Estimates, from a fitted model

For each compound: ML-estimated Debye temperature [K]; ML-estimated melting temperature [K]; ML-estimated volume per atom [Å³]; ML-estimated heat of formation [eV/atom]
Gd11Al9Fe4 is 275 1400 22 -0.40
DyCu1.4Ga10.6 intermetallic is 303 770 17.5 -0.24
ZrW1.9Ti0.1O8 (zirconium tungsten titanium oxide) (space group P213) is 331 1700 17.4 -2.6
LaMn2Te2 is 208 1500 25 -0.9
NaAl intermetallic (space group P4/mmm) is 328 770 23 -0.07
CdSbPt2 is 190 1300 18.9 -0.43
ScTl is 197 1500 23 -0.43
Ge2Nd6NiSe14 is 232 1500 25 -1.5